Machine-learning estimates, not calculations

With estimated HSE06, we obtain for P on O's site next to Sc on Hf's site in HfZrO4 in Pc (an ordered alloy) (remark: shallow levels aren't counted) a transition level (+6/+4) above E$_{v}$ of 1.53 eV. Calculations on indium incorporated on the hafnium sublattice complexed with the vanadium interstitial in monoclinic hafnium(IV) oxide with estimated HSE06 (remark: shallow levels aren't counted) yield an acceptor level (0/−1) above E$_{v}$ of 4.27 eV.